Machine-learning estimates, not calculations

compound  method  remark  work of separation [J/m2]
Pnma NiGe(101) on Pm-3m FeCo(110)  surrogate r²SCAN+rVV10  -  3.68
VIr3(110)/AlNbO4(20-1) junction  surrogate r²SCAN+rVV10  this method failed a lab check: work of separation  1.06
Cr2AlC(0001)/InTe(110) junction  surrogate r²SCAN+rVV10  -  2.57
P41212 Ti5Si4(001) on P3121 BiPO4(10-10)  surrogate r²SCAN+rVV10  this method failed a lab check: work of separation  2.6
FeRh(110)/VIr3(100) junction  surrogate r²SCAN+rVV10  -  5.26
P-3m1 PtSe2(0001) on R-3m RbLuO2(10-14)  surrogate r²SCAN+rVV10  this method failed a lab check: work of separation  0.48
Fe3Al2Si4(010)/Mo3B2(110) junction  surrogate r²SCAN+rVV10  -  4.16
Fe(110)/MoC(10−11) interface  surrogate r²SCAN+rVV10  this method has passed no lab check, and failed one on pairs that react  4.35
ErMg(100)/Nb5N6(0001) junction  surrogate r²SCAN+rVV10  -  3.29
AgTcO4(101)/monoclinic BiVO4(11-1) junction  surrogate r²SCAN+rVV10  -  0.99
I4/mcm Mo5Ge3(100) on I4/mmm Ca4Bi2O(001)  surrogate r²SCAN+rVV10  this method failed a lab check: work of separation  1.32
TaNi2(001)/BaTiF6(11-20) junction  surrogate r²SCAN+rVV10  this method failed a lab check: work of separation  0.64
Cs2PtCl6(100)/hexagonal CdSe(11-20) junction  surrogate r²SCAN+rVV10  -  0.18
K2PtS2(011)/AlGaAs2(100) [zincblende (110)] junction  surrogate r²SCAN+rVV10  -  0.3
trigonal SiO2(01-11)/RbSmO2(0001) junction  surrogate r²SCAN+rVV10  -  0.81
BaNbO3(100)/AlB2(0001) junction  surrogate r²SCAN+rVV10  -  2.39